BeZnCd5O7 (beryllium zinc cadmium oxide) (Cc) / ML-r2SCAN meta-GGA / effective mass of electrons 0.182 m_0
1L-Sb2Te3 in contact with Y(0001) / ML-r²SCAN+rVV10 with HSE06 band edges (remark: this method failed a lab check) / Φ_Bn -0.13 eV
RbScW2O8 (rubidium scandium tungsten oxide) (P-3m1) / ML-r²SCAN, quasi-harmonic to first order / mean linear thermal expansion coefficient at room temperature from r2SCAN 10.8 ×10⁻⁶ K⁻¹
MgV2O6 (magnesium vanadium oxide) (Pbcn), vanadium-site Si / ML-HSE06 hybrid DFT (remark: further charges may be stable) / transition level ε(0/+1) measured from the VBM 0.90 eV
BiAl2Si2 (R32) / ML-PBEsol+SOC / ρ(300 K) 22.8 μΩ-cm
perovskite HoScO3 / ML-r2SCAN meta-GGA (remark: without LO-TO splitting) / top zone-centre optical mode 672 cm-1
amorphous Nb0.92Ta0.08O2.5 / ML-r²SCAN+rVV10 (remark: a learned potential made the glass) / ρ 4.34 g/cm3
Rh5InGe (rhodium indium germanide) (P4/mmm), (001) facet / an ML model of the study of adsorption in HSE06+D4 (starting from r²SCAN's structures) / CO adsorption energy (HSE06+D4) -2.17 eV
orthorhombic SrSnO3(001)/tetragonal CuGaSe2(110) interface, coincidence cell 2 / ML-r²SCAN+rVV10 (remark: this method failed a lab check) / interface separation energy 1.18 J/m^2
amorphous W91P5Si4 oxide / ML-r²SCAN with HSE06's shift (remark: a learned potential made the glass; this method failed a lab check) / estimated Tauc gap energy E_T 3.95 eV
TiAl3/AlGaN2(10-10) stack / ML-r²SCAN with HSE06 band edges (remark: this method failed a lab check) / Φ_Bn 1.39 eV
Sc3ReRh2 intermetallic (P4/mmm), (001) facet / ML-r2SCAN meta-GGA / energy of fluorine adsorption with the regularized-restored SCAN (r²SCAN) functional -2.73 eV
amorphous AlLaYOxNy (Al:La:Y = 67:19:14, O:N = 68:32) / ML-r²SCAN+rVV10 (remark: a learned potential made the glass) / energy of formation ΔE_f -2.75 eV per atom
P42/nmc HfO2(101) on Fm-3m RbCl(100) / ML-r²SCAN+rVV10 with HSE06 band edges / valence-band edge of the film above that of the substrate -0.02 eV
1L-SnSe2 in contact with Pt(110) / ML-r²SCAN+rVV10 with HSE06 band edges (remark: this method failed a lab check) / Φ_Bn 0.12 eV
amorphous Ge0.08Se0.92 / ML-r²SCAN+rVV10 (remark: a learned potential made the glass) / ρ 4.18 g/cm3
amorphous SiLaYOxNy (Si:La:Y = 57:35:8, O:N = 61:39) / an ML model of a learned potential / ρ 4.50 g/cm3
La2PdGa (Imma) / ML-r2SCAN meta-GGA / shear modulus 17.3 GPa
Bi2Te7I8 (P-1) / ML-r²SCAN+rVV10 / m_h 1.51 m_0
MgEr/GaN(000-1) stack / ML-r2SCAN meta-GGA / interface energy -1.38 J/m^2
BaSn0.25Ti0.75O3/Na0.5Ag0.5TaO3 interface on K0.5Na0.5TaO3(001) / an ML model of a dielectric-dependent hybrid+SOC (remark: this method failed a lab check) / valence-band edge of the first layer above that of the second layer -0.41 eV
Ba3Mg4Zn6S13 (barium magnesium zinc sulfide) (P-1) / ML-r2SCAN meta-GGA / effective mass of electrons 0.42 m_0
Mg31NiO32 (magnesium nickel oxide) (I4mm) / ML-r2SCAN meta-GGA / shear modulus 132 GPa
melt-quenched amorphous La–Hf–Se (22 at.% La, 4 at.% Hf and 74 at.% Se) / ML-r²SCAN+rVV10 (remark: a learned potential made the glass) / ρ 5.63 g/cm3